AgReO2F4 (P-421m); ML-r2SCAN+rVV10 shifted to the HSE06 gap; ideal solar conversion efficiency of a 0.5 micron thick PV cell without phonon-assisted absorption 1 %
CdMnV$_2$O$_7$ (C2); ML-r2SCAN+U shifted to the HSE06 gap; ideal solar conversion efficiency of a 0.5 micron thick PV cell without phonon-assisted absorption 6 %
Cd3SiO2F6 (P-3m1); ML-r2SCAN+rVV10 shifted to the HSE06 gap; ideal solar conversion efficiency of a 0.5 micron thick PV cell without phonon-assisted absorption 0 %
Te12H18Br2N2O2 (P-1); ML-r2SCAN+rVV10 shifted to the HSE06 gap; ideal solar conversion efficiency of a 0.5 micron thick PV cell without phonon-assisted absorption 22 %
chalcopyrite AgGaTe$_2$; ML-r2SCAN shifted to the HSE06 gap; ideal solar conversion efficiency of a 0.5 micron thick PV cell without phonon-assisted absorption 29 %
Tl$_2$W$_2$O$_7$ (P$\bar{1}$); ML-r2SCAN shifted to the HSE06 gap; ideal solar conversion efficiency of a 0.5 micron thick PV cell without phonon-assisted absorption 0 %
CuIn$_2$F$_8$ (C2/m); ML-r2SCAN shifted to the HSE06 gap; ideal solar conversion efficiency of a 0.5 micron thick PV cell without phonon-assisted absorption 0 %
InPb$_2$Br$_5$ (I4/mcm); ML-r2SCAN+rVV10 shifted to the HSE06 gap; ideal solar conversion efficiency of a 0.5 micron thick PV cell without phonon-assisted absorption 2 %